Surrogate-model predictions

ML-predicted HSE06 predicts that K on Hf's site next to Sc on Hf's site in polar orthorhombic HfO2 has a complex binding energy for total charge -2 of 0.33 eV.